Machine-learning estimates, not calculations

Task: estimate the ML-predicted r²SCAN result for migration of the N_As–V_As pair in AlAs (space group #216) (zinc-blende, q = +1).
Answer: migration barrier 2.63 eV